Calculated results with some random noise added

Q: What does approximate hybrid DFT (HSE06) give for the Cl-F pair (Cl_C–F_i) in 4H-silicon carbide?
A: The binding energy (positive if they attract) (Cl_C(+3) + F_i(-1) → Cl_C–F_i(+2)) is 2.16 eV.

Q: What does approximate hybrid DFT (HSE06) give for the S-W pair (S_O–W_Hf) in m-hafnium oxide (remark: S_O–W_Hf(+8) may not be converged; the host may rearrange around S_O–W_Hf(+8); the host may rearrange around S_O(+6); S_O(+6) may not be converged; a level of S_O–W_Hf may be missing)?
A: The binding energy (positive if they attract) (S_O(+6) + W_Hf(+2) → S_O–W_Hf(+8)) is -1.81 eV.